| Formula | Space group | Case | Functional | Remark | Result |
|---|---|---|---|---|---|
| CoLiGeSe$_4$ | Imma, #74 | - | ML-r2SCAN meta-GGA | - | distance to the next valence band of its spin 0.005 eV |
| Al$_3$MnO$_2$N$_3$ | P3m1, #156 | - | ML-r2SCAN meta-GGA | - | largest atomic moment 2.68 μB |
| MoSc$_2$O$_6$ | P4$_2$/mnm, #136 | - | ML-r2SCAN meta-GGA | - | hole Frohlich coupling 3.10 |
| Sn$_2$Sc$_6$HfO$_{15}$ | Pca2$_1$, #29 | - | ML-r2SCAN meta-GGA | - | highest phonon frequency 770 cm-1 |
| Bi$_2$GeO$_6$ | Pca2$_1$, #29 | - | ML-r2SCAN with spin–orbit coupling | - | r2SCAN gap with the coupling 1.28 eV |
| WBiY$_2$O$_8$ | Cmmm, #65 | - | ML-r2SCAN meta-GGA | - | density 6.96 g/cm³ |
| Mg$_4$Se$_3$S | Pmn2$_1$, #31 | - | ML-r2SCAN meta-GGA | - | volume 25.3 Å³/atom |
| GaGe3SbAs3P4 | P-3m1 | - | ML-r2SCAN+rVV10 | - | volume 22.9 Å³/atom |
| Na2AlInTe2O2 | I212121 | - | ML-r2SCAN+rVV10 and r2SCAN | - | hole Frohlich coupling 2.10 |
| CuP$_{10}$ | P$\bar{1}$, #2 | sulfur at the phosphorus position ($\mathrm{S_{P}}$), growth conditions giving the lowest defect formation energy | ML-r2SCAN+rVV10 with HSE06 band edges | further charges may be stable | formation energy with Fermi level at valence band top (charge +1) 0.02 eV |
| Cs3Se6S5 | Immm | - | ML-r2SCAN+rVV10 and r2SCAN | - | highest polar longitudinal frequency 429 cm-1 |
| FeLi$_2$SiSe$_4$ | I$\bar{4}$2m, #121 | - | ML-r2SCAN meta-GGA | - | mean phonon frequency 211 cm-1 |
| SnSc$_2$Se | Pmmn, #59 | - | ML-r2SCAN+rVV10 | - | transverse sound speed 2.74 km/s |
| UTm$_2$Sr$_3$N$_6$ | C2/m, #12 | - | ML-HSE06 hybrid DFT | 4f levels left out | predicted least direct gap with spin-orbit coupling 2.23 eV |
| KIn(IO3)4 | P-1 | - | ML-r2SCAN+rVV10 | - | gap slope with pressure -16 meV/GPa |
| Sc4Ir7Ga6 | R-3 | - | ML-r2SCAN meta-GGA | - | colour CIELAB (L*) 76.4 |